Machine-learning estimates for materials that may not exist:

At the ML-r²SCAN level, TiMnPt6 in No. 123 shows a largest principal plasma frequency of 4.69 eV.

According to ML-r²SCAN, Be4TiH5 in No. 139 has a largest principal plasma frequency of 4.10 eV.

According to ML-r²SCAN, SrTaIr3O9 in No. 160 has a largest principal plasma frequency of 1.25 eV.

At the ML-r²SCAN level, Sr2AgP6 in No. 60 shows a largest principal plasma frequency of 2.51 eV.